Estimated by a model fitted to DFT

surrogate HSE06 predicts that a complex of substitutional Cd on the Si sublattice and a Cl atom occupying a C site in 4H-SiC (remark: shallow levels aren't counted) has a thermodynamic +2/+1 level above the valence band of 0.11 eV.
ML-estimated HSE06 gives a complex of Be substituting for Ga and Nb substituting for Ga in wurtzite GaN a binding energy (positive if they attract) (Be_Ga(-1) + Nb_Ga(0) → Be_Ga–Nb_Ga(-1)) of 0.17 eV.
ML-predicted HSE06 gives the Be_Al-Ti_Al pair in α-Al2O3 (R-3c) (remark: shallow levels aren't counted) a transition level above valence band (+1/0) of 0.69 eV.
surrogate HSE06 predicts that a single C atom replacing O in the first coordination shell of W occupying one Hf site in monoclinic HfO2 has a binding energy, neutral complex from neutral partners of 3.41 eV.
surrogate HSE06 gives a vacancy of O next to interstitial F in monoclinic ZrO2 a binding energy in the neutral charge state of 3.83 eV.
estimated HSE06 gives interstitial K with one Mn atom in an interstitial position as its nearest neighbour in hexagonal BN an equilibrium binding energy at the conduction band's bottom of 1.44 eV.
ML-estimated HSE06 gives the As_In-As_P complex in zinc-blende InP (remark: shallow levels aren't counted) a ε(+1/0) referenced to the valence band edge of 0.67 eV.
surrogate HSE06 gives Y at a Si site next to a V_Si vacancy in quartz (SiO2) (P3221) a binding energy (positive if they attract) (between neutral defects) of 3.55 eV.
ML-estimated HSE06 predicts that the N_i-Na_i pair in diamond cubic Si (Fd-3m) (remark: shallow levels aren't counted) has a +2/+1 thermodynamic level below the CBM of 1.08 eV.
estimated HSE06 predicts that a carbon atom at an interstitial site next to a Cl_i interstitial in wurtzite AlN (P63mc) has a fixed-charge binding energy for C_i(0) + Cl_i(-1) → C_i–Cl_i(-1) of 1.96 eV.
estimated HSE06 gives the Nb_Ga substitutional defect paired with substitutional B on the Ga site at nearest-neighbour distance in zinc-blende GaP (F-43m) a binding energy (positive if they attract) (B_Ga(0) + Nb_Ga(+2) → B_Ga–Nb_Ga(+2)) of 0 eV.